Estimates from a network trained on simulations for real and hypothetical materials (not simulated directly)

LaP₅O₁₄ (space group P2₁/c, no. 14) was studied in ML-r2SCAN, where its shear modulus G equals 29.3 GPa.

Within ML-r2SCAN with HSE06's shift, amorphous Mg51Na41Hf8 oxide (remark: a learned potential made the glass; this method failed a lab check) is found to have a predicted optical band gap (Tauc) of 4.05 eV.

V(110) on quartz-structured SiO₂(0001) was studied in ML-r2SCAN+rVV10 with HSE06 band edges, where its φ_Bn equals 2.17 eV.

TlSr₃Rb₂Te₃Cl₃ (space group R3m, no. 160) was studied in ML-r2SCAN+rVV10, where its effective mass of a hole (m*_h) equals 1.22 m0.